A fitted model's guesses.

According to an ML model of the study of adsorption in HSE06+D4 (starting from r²SCAN+rVV10's structures), tetragonal TiB3(1 1 0) (space group P4/nmm) has an adsorption energy of CO by HSE06+D4 of -2.16 eV. At the ML-RPBE level, monoclinic Fe3Y4C5(1 1 0) (space group C2/m) shows an adsorption energy of S by RPBE of -2.79 eV. At the ML model of the study of adsorption in HSE06+D4 (starting from r²SCAN's structures) level, tetragonal SnHgAg2S4(0 0 1) (space group I-42m) shows an adsorption energy of H by HSE06+D4 of 0.91 eV. According to ML-r²SCAN, tetragonal PtTa(1 1 3) (space group P4/mmm) has an adsorption energy of H by r2SCAN of -0.83 eV.